film of Re(0001) on α-cristobalite-structured SiO₂(111) by ML-r²SCAN+rVV10 with HSE06 band edges -> n-SBH 4.54 eV
glassy AlYOx (Al:Y = 90:10) by ML-r²SCAN with HSE06's shift (remark: a learned potential made the glass; this method failed a lab check) -> estimated Tauc gap 5.78 eV
monolayer PbI2 on Zn(0001) by ML-r²SCAN+rVV10 with HSE06 band edges (remark: this method failed a lab check) -> n-SBH -0.02 eV
Zr₄CaO₉ in C2/m, No. 12, neutral vacant oxygen site (Va_O), oxygen chemical potential at its upper limit by ML-r²SCAN -> defect formation energy 6.09 eV
Mo₃Pt deposited on a-ZrO₂ by ML-r²SCAN (remark: a learned potential made the glass) -> work of separation W_sep without relaxation 2.84 J/m²
LiMnMg6Al in P3m1 by ML-r²SCAN -> estimated Eg 0.00 eV
Pd₃Sb₃Bi₄ in R3̄, No. 148, (112̄0) face by ML-r²SCAN+rVV10 -> surface energy 0.73 J/m²
CrMn₂Te₃O₁₁ in Pmmn, No. 59 by ML-r²SCAN+U -> estimated Eg 1.16 eV